Estimated by a model fitted to DFT

{"compound": "sinoite (disilicon dinitride oxide)", "system": "fluorine-silver pair (F_{i}–Ag_{Si})", "method": "ML-estimated DFT-HSE06", "binding energy (positive if they attract) (between neutral defects) [eV]": 1.53}
{"compound": "romarchite (tin(II) oxide)", "system": "nitrogen-magnesium pair (N_{O}–Mg_{Sn})", "method": "ML-DFT-HSE06", "binding energy (positive if they attract) (Fermi level at mid-gap) [eV]": 0.11}
{"compound": "germanium (Ge)", "system": "iron-palladium pair (Fe_{i}–Pd_{Ge})", "method": "estimated DFT-HSE06", "binding energy (positive if they attract) (Pd_Ge(0) + Fe_i(+1) → Pd_Ge–Fe_i(+1)) [eV]": 0.65}
{"compound": "2H-tungsten(IV) selenide", "system": "lithium-molybdenum pair (Li_{i}–Mo_{W})", "method": "ML-predicted DFT-HSE06", "binding energy (positive if they attract) (Mo_W(0) + Li_i(+1) → Mo_W–Li_i(+1)) [eV]": -0.12}
{"compound": "monoclinic gallium sesquioxide", "system": "oxygen-boron pair (O_{i}–B_{Ga})", "method": "estimated DFT-HSE06", "binding energy (positive if they attract) (between neutral defects) [eV]": 0.78}
{"compound": "tetragonal germanium(IV) oxide", "system": "complex of a vanadium interstitial defect and a potassium interstitial defect", "method": "ML-predicted DFT-HSE06", "binding energy (positive if they attract) (K_i(+1) + vanadium_i(+2) → K_i–vanadium_i(+3)) [eV]": -0.44}
{"compound": "antiferrodistortive strontium titanium trioxide", "system": "tantalum-phosphorus pair (Ta_{Sr}–P_{O})", "method": "estimated DFT-HSE06", "binding energy (positive if they attract) (Fermi level at the host's own trapped hole's level) [eV]": -1.47}
{"compound": "zirconium(IV) silicate (ZrSiO4)", "space_group": "I4_1/amd", "system": "vacancy-molybdenum pair (V_{Zr}–Mo_{Zr})", "method": "estimated DFT-HSE06", "binding energy (positive if they attract) (Mo_Zr(+1) + v_Zr(-4) → Mo_Zr–v_Zr(-3)) [eV]": 1.39}
{"compound": "gallium monoarsenide (GaAs)", "system": "yttrium-silicon pair (Y_{Ga}–Si_{As})", "method": "ML-estimated DFT-HSE06", "binding energy (positive if they attract) (Fermi level at mid-gap) [eV]": -0.12}
{"compound": "hafnium(IV) silicate (HfSiO4)", "space_group": "I4_1/amd", "system": "boron-aluminum pair (B_{Hf}–Al_{Si})", "method": "ML-estimated DFT-HSE06", "binding energy (positive if they attract) (Fermi level at the valence band's top) [eV]": 0.93}
{"compound": "bixbyite diindium trioxide", "system": "complex of a vanadium interstitial defect and substitutional titanium on the indium site", "method": "ML-estimated DFT-HSE06", "binding energy (positive if they attract) (Ti_In(+1) + vanadium_i(+2) → Ti_In–vanadium_i(+3)) [eV]": -0.51}
{"compound": "alpha-aluminum(III) oxide", "space_group": "R-3c", "system": "antimony-carbon pair (Sb_{Al}–C_{O})", "method": "ML-estimated DFT-HSE06", "binding energy (positive if they attract) (C_O(-1) + Sb_Al(+2) → C_O–Sb_Al(+1)) [eV]": 2.79}